tetragonal Sc2RuRh3Si4 in P-4m2, rhodium–ruthenium anti-site defect pair, charge: 0
functional: ML-r2SCAN meta-GGA
energy required to interchange two atoms on nearby lattice sites: -0.2 eV

monoclinic Ti3SiB4 in C2, silicon–boron anti-site defect pair, charge: 0
functional: ML-r2SCAN meta-GGA
energy required to interchange two atoms on nearby lattice sites: 2.1 eV

monoclinic ordered Sr0.125Ca0.875Cu2SiTe4 in P2_1/c, copper–calcium anti-site defect pair, charge: 0
functional: ML-r2SCAN+rVV10
energy required to interchange two atoms on nearby lattice sites: 1.3 eV

CaSrPtGe2 in C2/m, Ca and Sr on each other's sites, charge: 0
functional: ML-r2SCAN meta-GGA
energy required to interchange two atoms on nearby lattice sites: 0.2 eV

rhombohedral CsBa3OsO6 in R-3c, barium–cesium anti-site defect pair, charge: 0
functional: ML-r2SCAN meta-GGA
energy required to interchange two atoms on nearby lattice sites: 1.0 eV

monoclinic Sr5BaO6 in C2/m, barium–strontium anti-site defect pair, charge: 0
functional: ML-r2SCAN meta-GGA
energy required to interchange two atoms on nearby lattice sites: 0.1 eV

monoclinic BiGa2Sc(BO3)4 in C2, scandium–gallium anti-site defect pair, charge: 0
functional: ML-r2SCAN meta-GGA
energy required to interchange two atoms on nearby lattice sites: 0.0 eV

triclinic calcium diboride in P-1, boron–calcium anti-site defect pair, charge: 0
functional: ML-r2SCAN meta-GGA
energy required to interchange two atoms on nearby lattice sites: 6.0 eV

tetragonal Ba2FeO3F in P4/nmm, iron–barium anti-site defect pair, charge: 0
functional: ML-r2SCAN+U
energy required to interchange two atoms on nearby lattice sites: 4.8 eV

cubic SrYRhPd in F-43m, strontium–yttrium anti-site defect pair, charge: 0
functional: ML-r2SCAN meta-GGA
energy required to interchange two atoms on nearby lattice sites: -0.1 eV

LaAlWO6 in P312, W and La on each other's sites, charge: 0
functional: ML-r2SCAN meta-GGA
energy required to interchange two atoms on nearby lattice sites: 5.5 eV

L12 Pd3Pb, palladium–lead anti-site defect pair, charge: 0
functional: ML-r2SCAN meta-GGA
energy required to interchange two atoms on nearby lattice sites: 1.9 eV

HfTiSb in I4/mmm, Ti and Hf on each other's sites, charge: 0
functional: ML-r2SCAN meta-GGA
energy required to interchange two atoms on nearby lattice sites: 0.6 eV

orthorhombic zinc orthosilicate in Pnma, zinc–silicon anti-site defect pair, charge: 0
functional: ML-r2SCAN meta-GGA
energy required to interchange two atoms on nearby lattice sites: 3.7 eV

orthorhombic Na6Sr2LaPd in Imm2, palladium–lanthanum anti-site defect pair, charge: 0
functional: ML-r2SCAN meta-GGA
energy required to interchange two atoms on nearby lattice sites: 1.4 eV

tetragonal CsLiSe in P4/nmm, cesium–lithium anti-site defect pair, charge: 0
functional: ML-r2SCAN meta-GGA
energy required to interchange two atoms on nearby lattice sites: 2.5 eV